# ML estimates for real and hypothetical materials

With ML-r²SCAN, we obtain for amorphous Al71Ta17Cu12 oxynitride with 37% N (remark: a learned potential made the glass) a static relative permittivity εr of 12.3.